# Surrogate-model predictions for materials that may not exist (not first-principles results)

Q: What does ML-DFT (r2SCAN) give for BaPd2Zn5 in Immm?
A: The energy width ΔE of the hyperbolic window is 0.00 eV.